Surrogate-model predictions

The +3 state of diffusing As interstitials in YOF (rhombohedral) was studied in surrogate HSE06, where its migration barrier equals 1.8 eV. Within estimated HSE06, Ga at a site normally held by W and a single W vacancy on neighbouring sites in bulk 2H-WS2 (remark: shallow levels aren't counted) is found to have a -1/-2 level relative to the VBM of 0.59 eV.